# Values estimated by a neural network for real and hypothetical materials (not first-principles results)

* two-layer TaNiTe₅: ML-r²SCAN+rVV10 (remark: this method failed a lab check) work of separation 0.347 J m⁻²
* LaAl₀.₅Sc₀.₅O₃/Sr₀.₅Ca₀.₅Hf₀.₇₅Sn₀.₂₅O₃ heterostructure on a (001) SrTiO₃ substrate: an ML model of a dielectric-dependent hybrid + SOC (remark: this method failed a lab check) ΔEc (second layer relative to the first layer) -0.16 eV
* LaDyO3 [Pnma]: ML-GW (G0W0 from r²SCAN) (remark: 4f levels left out) predicted bandgap 7.13 eV
* CaSiAs₃ [Pna2₁], (100) slab: ML-r2SCAN meta-GGA IP 4.32 eV
* PaCr₂Li₃Se₆ [C2/m]: ML-r2SCAN meta-GGA plasma frequency 1.19 eV
* PbHfO₃/NaTaO₃ heterostructure on a (001) SrTiO₃ substrate: an ML model of a dielectric-dependent hybrid + SOC (remark: this method failed a lab check) ΔEv (first layer relative to the second layer) 1.19 eV
* melt-quenched amorphous Ge₆Si₅₅Se₃₉ (at.%): ML-r²SCAN+rVV10 (remark: a learned potential made the glass) mass density 3.25 g/cm3
* Cd3Si on amorphous ZrO2 with 7 O/nm² between them: ML-r2SCAN meta-GGA (remark: a learned potential made the glass) unrelaxed work of adhesion 3.32 J m⁻²